| Compound | Space group | System | Method | Result |
|---|---|---|---|---|
| HfRh2Ga | P63/mmc | (11-20) surface | ML-DFT-r2SCAN | specific surface energy 1.9 J/m^2 |
| HgS8 | C2 | - | ML-r2SCAN+rVV10 | E_form 0.0 eV per atom |
| Ca3NiMnO6 | R-3c | - | ML-r2SCAN+U and HSE06 | εs 14 |
| GaSiSe | R-3m | V(Ga) migration, ion charge: 2, path: the easiest | ML-HSE06 on a learned potential's paths | diffusion barrier 1.1 eV |